MgMnSe2 (space group P-4m2), Se migration by the interstitial mechanism, path: the easiest | ML-HSE06 on a learned potential's paths | migration barrier: 0.5 eV
Ba2Ti7O16 (space group I41md), Ba migration by the vacancy mechanism, charge: 2, path: the easiest | ML-HSE06 on a learned potential's paths | migration barrier: 2.1 eV
C14H14AgN5O3 (space group P2/c, no. 13), vacancy-mediated silver self-diffusion, ion charge: 1, path: the easiest | ML-HSE06 on a learned potential's paths | migration barrier: 1.7 eV
Rb2Zr3OF12 (space group R-3m, no. 166), vacancy-mediated zirconium self-diffusion, ion charge: 1, path: the easiest | ML-HSE06 on a learned potential's paths | migration barrier: 2.7 eV
SrTbAgTe3 (space group Cmcm, no. 63), vacancy-mediated silver self-diffusion, ion charge: 1, path: the easiest | ML-r2SCAN+rVV10 on a learned potential's paths | migration barrier: 1.2 eV
CaHfSc3Al3N8 (space group Cm, no. 8), interstitial calcium (Ca(i)) diffusion, ion charge: 2, path: the easiest | ML-HSE06 on a learned potential's paths | migration barrier: 0.9 eV
SrScGa2 (space group Cmcm, no. 63), vacancy-mediated strontium self-diffusion, path: the easiest | ML-r2SCAN on a learned potential's paths | migration barrier: 0.8 eV
Ra3Cr2S6 (space group R-3c, no. 167), vacancy-mediated radium self-diffusion, ion charge: 2, path: the easiest | ML-HSE06 on a learned potential's paths | migration barrier: 1.1 eV